Estimated by a model fitted to DFT

estimated HSE06 predicts that Al on Si's site next to interstitial N in 4H-SiC (remark: shallow levels aren't counted) has an energy of the +2/+1 transition below the conduction band bottom of 2.99 eV. ML-HSE06 predicts that the +2 state of Se interstitial in Hf0.5Zr0.5O2 in hafnia's polar orthorhombic form, with Hf and Zr in alternate (001) planes has a migration barrier of 1.47 eV. estimated HSE06 gives the Ca_Hf-Mn_i complex in baddeleyite-type HfO2 (remark: shallow levels aren't counted) a distance of the -1/-2 level below the conduction band of 1.69 eV. estimated HSE06 gives the nearest-neighbour configuration of a single W atom replacing Ge and F at a site normally held by O in quartz-type GeO2 a Fermi-level-dependent binding energy at the conduction band's bottom of 0.95 eV. ML-HSE06 gives Mo at a site normally held by In paired with one Mn atom in an interstitial position at nearest-neighbour distance in bixbyite In2O3 (remark: shallow levels aren't counted) an energy of the +6/+5 transition above the valence band top of 0.46 eV. ML-predicted r2SCAN predicts that interstitial Pt atoms carrying total charge +2 in MgO (rock-salt) has a hopping barrier for long-range diffusion of 1.19 eV. surrogate HSE06 gives a vacant As site in the first coordination shell of the Hf_B substitutional defect in zinc-blende BAs (remark: shallow levels aren't counted) a position of the +2/+1 level above the VBM of 0.05 eV. estimated HSE06 predicts that Ni at a site normally held by B in the first coordination shell of interstitial F in h-BN in P63/mmc (remark: shallow levels aren't counted) has a ε(-2/-3) referenced to the valence band edge of 5.17 eV. ML-predicted HSE06 predicts that interstitially diffusing Nb, q = +3 in Ga2O3 (β-phase) has a migration barrier of 1.32 eV. surrogate HSE06 predicts that the nearest-neighbour pair of the Cu interstitial and an interstitial O atom in c-Si (remark: shallow levels aren't counted) has an energy of the +1/0 transition above the valence band top of 1.07 eV. estimated HSE06 gives a W atom occupying a Zr site beside Se substituting for O in monoclinic ZrO2 (remark: shallow levels aren't counted) a ε(-2/-3) referenced to the valence band edge of 5.21 eV. estimated r2SCAN predicts that interstitial Sn [+2] in Cu2O in Pn-3m (cuprite) has an activation energy for migration of 0.76 eV. ML-r2SCAN predicts that Sr_Si bound to a nearest-neighbour Si vacancy in NiSi2 in Fm-3m (fluorite-type) has a migration energy of 2.09 eV. surrogate HSE06 gives the C_i-K_i pair in C in Fd-3m a binding energy for E_F pinned at the valence band's top of 0.29 eV. surrogate r2SCAN gives Re_int(+1) in La2O3 (hexagonal) a migration barrier of 1.62 eV. ML-HSE06 predicts that Hf on Sc's site next to interstitial vanadium (V, which isn't a vacancy) in cubic Sc2O3 in Ia-3 (remark: shallow levels aren't counted) has a (3+/2+) level relative to the valence band maximum of 3.17 eV. ML-predicted HSE06 predicts that a nearest-neighbor pair of Li in place of one Ga atom and an Ag atom occupying a Ga site in wurtzite GaN (remark: shallow levels aren't counted) has an energy of the -1/-2 transition above the valence band top of 1.45 eV. ML-estimated HSE06 gives Hf on Si's site next to interstitial Cr in quartz (SiO2) in P3221 a binding energy (positive if they attract) (between neutral defects) of 0.61 eV. estimated HSE06 predicts that Mg on Al's site next to interstitial F in α-Al2O3 in R-3c has a binding energy (positive if they attract) (between neutral defects) of 1.11 eV. ML-HSE06 gives a complex of Ta substituting for Ga and a H_i interstitial in crystalline InGaZnO4, with Ga and Zn ordered in rows a binding energy (attraction positive) for Ta_Ga(+2) + H_i(+1) + 2 e⁻ → Ta_Ga–H_i(+1) of -0.37 eV. ML-predicted HSE06 predicts that a complex of C in place of one Se atom and Ga on the W site in bulk 2H-WSe2 (remark: shallow levels aren't counted) has a location of ε(-1/-2) above the valence band edge of 0.76 eV. ML-predicted HSE06 predicts that a defect pair of a substitutional carbon impurity at the silicon site and a substitutional vanadium impurity at the germanium site in zinc-blende Si0.5Ge0.5 in #216 (ordered alloy structure) (remark: shallow levels aren't counted) has a transition level above valence band (+1/-1) of 0.37 eV. ML-predicted HSE06 predicts that a complex of a single Zn atom replacing Ge and an extra O atom between lattice sites at nearest-neighbour separation in germanium has an equilibrium binding energy at the conduction band's bottom of 0.03 eV. estimated HSE06 predicts that B on Al's site next to In on Al's site in wurtzite AlN in P63mc has a binding energy when E_F lies at the valence band's top of 0.28 eV. ML-r2SCAN gives germanium hopping via vacancies in ZnSe in F-43m (zinc-blende, on Zn's site, paired with a vacancy of Zn, charge -2) a migration energy of 1.59 eV. ML-predicted HSE06 gives one Na atom in place of a host Si atom paired with Sn occupying one Si site at nearest-neighbour distance in sinoite (Si2N2O) an energy lowering upon pairing, Na_Si(+1) + Sn_Si(0) → Na_Si–Sn_Si(+1) of 0.59 eV. ML-HSE06 gives one F atom in an interstitial position in the first coordination shell of Ag substituting for Ce in cubic CeO2 a fixed-charge binding energy (q = -2) of 1.14 eV. ML-HSE06 gives the interstitial N atom in the -1 charge state in GaP (zinc-blende) a migration enthalpy of 1.6 eV. ML-HSE06 predicts that a nearest-neighbor pair of a tantalum atom occupying an indium site and selenium on the phosphorus site in zinc-blende InP in F-43m has a complex binding energy for total charge +1 of 0.3 eV. ML-predicted HSE06 gives C on Zn's site next to Sn on Zn's site in wurtzite ZnO in P63mc (remark: shallow levels aren't counted) a charge transition level (+2/+1) below the conduction band minimum of 0.3 eV. ML-r2SCAN meta-GGA gives vanadium interstitial migration in TiO₂ in I4₁/amd, #141 (anatase, 3+ charge state) a migration barrier of 1.07 eV. ML-predicted HSE06 gives a nearest-neighbor pair of interstitial F and Cd replacing a Si atom in hafnon, HfSiO4 a binding energy with pair and constituents neutral of 1.22 eV.